Estimated by a model fitted to DFT

## ScGe (010) (Cmcm) covered by W (100) (Im-3m)
ML-predicted r2SCAN+rVV10 results
ideal work of separation (W_sep): 3.28 J/m2